Surrogate-model predictions

tetragonal Ba2CaWO6(110)/rock-salt KF(100) junction; ML-r2SCAN+rVV10; work of separation (WoS) 0.57 J m-2
Pm-3m Ba3SnO(111) on I41/a CaMoO4(112); ML-r2SCAN+rVV10 (remark: this method failed a lab check: work of separation); work of separation (WoS) 1.11 J m-2
rock-salt PaAs(100)/cubic TaN(100) junction; ML-r2SCAN+rVV10; work of separation (WoS) 1.82 J m-2
P-3m1 PdTe2(0001) on R-3m GaGeTe(0001); ML-r2SCAN+rVV10 (remark: this method failed a lab check: work of separation); work of separation (WoS) 0.36 J m-2
orthorhombic Cu2GeTe3(101)/L10 NbIr(101) junction; ML-r2SCAN+rVV10; work of separation (WoS) 2.36 J m-2
orthorhombic Cu2SnTe3(010)/orthorhombic BaAg2(112) junction; ML-r2SCAN+rVV10; work of separation (WoS) 1.44 J m-2
tetragonal NbAs(001)/rhombohedral AlF3(01-12) junction; ML-r2SCAN+rVV10 (remark: this method failed a lab check: work of separation); work of separation (WoS) 1.07 J m-2
fcc Cu(111)/hexagonal SrAgP(0001) junction; ML-r2SCAN+rVV10 (remark: this method failed a lab check: work of separation); work of separation (WoS) 1.71 J m-2